# Surrogate-model predictions for real and hypothetical materials

We ran ML-PBEsol on SiRhP in Pnma, orthorhombic and found that its energy of formation is -0.60 eV/atom.
We ran ML-r²SCAN on Ca₄K₂Si₈O₂₁ in P1̄, triclinic and found that its hole mass is 15.2 m_e.
When C₁₁H₁₁N₅O₅ in P1̄, triclinic is calculated with ML-HSE06, the estimated band gap is 2.99 eV.
We ran ML-r2SCAN+rVV10 on P6₃/mmc AuSn(0001) on top of P4/nmm PrOCl(001) (remark: this method failed a lab check) and found that its work of separation is 0.36 J/m².
We ran ML-r²SCAN on the Sn₅In₆Ca(011) surface in Immm, orthorhombic and found that its work function is 3.97 eV.
When F on O's site in PKU-5 (Al4B6O15) is calculated with ML-r2SCAN with HSE06 band edges (remark: further charges may be stable), the transition level above valence band (0/-1) is 5.35 eV.
We ran ML-r2SCAN with HSE06's shift on a-Si₀.₆₇Al₀.₃₃OxNy (N/(N+O) = 0.47) (remark: a learned potential made the glass; this method failed a lab check) and found that its estimated Tauc gap is 5.21 eV.
We ran ML-r²SCAN on AlCa₂Ba in R32, rhombohedral and found that its energy of formation is -0.10 eV/atom.
When interstitial Li in Bi₂Ge₂Te₅ in P3̄m1, trigonal is calculated with ML-r2SCAN+rVV10 with HSE06 band edges (remark: further charges may be stable), the transition level above valence band (+1/0) is 0.75 eV.
When amorphous Zr0.9Sr0.1O1.9 on InSb is calculated with ML-r2SCAN with hybrid band edges (remark: a learned potential made the glass; this method failed a lab check), the electron barrier is 2.84 eV.
We ran ML-r2SCAN, quasi-harmonic to first order on RhSb in P6₃/mmc, hexagonal and found that its mean linear thermal expansion at 300 K by r2SCAN is 10.7 10⁻⁶/K.
We ran ML-r2SCAN+rVV10 with HSE06 band edges on P63/mmc Cr2GaC(0001) on Immm Li2PdO2(001), fit 2 (remark: this method failed a lab check) and found that its electron barrier is 1.12 eV.
We ran ML-r2SCAN+U on YFeTeO₆ in P4₂nm, tetragonal (300 K) and found that its isotopically pure lattice thermal conductivity is 8.5 W/(m K).
We ran ML-r2SCAN+rVV10 with HSE06 band edges on I4/mmm In(101) on P-43m Cu3NbS4(100) (remark: this method failed a lab check) and found that its electron barrier is 0.79 eV.
When GaKTe₂ in I4̄2d, tetragonal is calculated with ML-r²SCAN, the electronic permittivity is 6.10.
We ran ML-r2SCAN with hybrid band edges on an a-Zr₀.₉Hf₀.₁O₂/Ge gate stack (remark: a learned potential made the glass; this method failed a lab check) and found that its electron barrier is 2.14 eV.
We ran ML-r²SCAN on Sn5GeB5As10 in I-4 and found that its energy of formation is 0.02 eV/atom.
We ran ML-r2SCAN+rVV10 with HSE06 band edges on Co(0001) in contact with X2 oxyorthosilicate-structured Y₂SiO₅(1̄11) and found that its electron barrier is 2.95 eV.
When Ce₃SeO₃Br₄ in P3m1, trigonal is calculated with ML-r²SCAN, the electronic permittivity by r2SCAN is 7.29.
We ran ML-HSE06 on Hf on Bi's site in MgBiSbO6 in P-31c (remark: further charges may be stable) and found that its transition level above valence band (0/-1) is 1.03 eV.
We ran ML-r2SCAN+rVV10 on Ir(111) in contact with B-terminated CuAl2-structured Ta₂B(001) (remark: this method failed a lab check) and found that its work of separation is 5.40 J/m².
When RaSrCa2Sb2O in I4mm is calculated with ML-r2SCAN+rVV10, the shear modulus is 30.4 GPa.
When P₁₀H₁₀BaO₈S₂ in C2/c, monoclinic is calculated with ML-r2SCAN+rVV10, the bulk modulus is 16.8 GPa.
We ran ML-r2SCAN+rVV10 on KLi3Se2 in Pnma and found that its energy of formation is -1.38 eV/atom.